1. monoclinic Cd4SSe3 (space group P2_1/c), antisite Se on the Cd sublattice, at the allowed chemical potentials that minimize its formation energy: ML-r2SCAN+rVV10 with HSE06 band edges (remark: further charges may be stable) formation energy with Fermi level in mid gap 1.6 eV
2. hexagonal BaTcO3(21-30) surface (space group P6_3/mmc): ML-r²SCAN ionization energy 3.9 eV
3. Ni (001) on top of B-type pentoxide-type Ta2O5 (110): ML-r2SCAN+rVV10 with HSE06 band edges electron barrier 1.7 eV
4. a-SiO2-Al2O3-Sc2O3-Ta2O5 (19.7 mol% Al2O3, 11.6 mol% Sc2O3 and 4.8 mol% Ta2O5, balance SiO2): ML-r²SCAN (remark: a learned potential made the glass) formation energy -3.1 eV/atom
5. amorphous As45Se14Te26S15: ML-r2SCAN+rVV10 (remark: a learned potential made the glass) Young's modulus 18 GPa
6. hexagonal NbAu2 (11-20) on a rhombohedral BiAlO3 (11-20) substrate: ML-r2SCAN+rVV10 with HSE06 band edges (remark: this method failed a lab check) electron barrier 0.9 eV
7. Mg2HfZn (space group Pmmm): ML-r²SCAN plasma frequency 4.5 eV
8. monoclinic Al4SiO8 (space group C2/m), Ti at the Al position: ML-r2SCAN with HSE06 band edges (remark: further charges may be stable) transition level above valence band (+1/0) 3.6 eV